A fitted model's guesses (not first-principles results):

NbNi3Te(001) slab [Amm2, no. 38] by ML-DFT (r2SCAN) -> Ead of O using r²SCAN 1.90 eV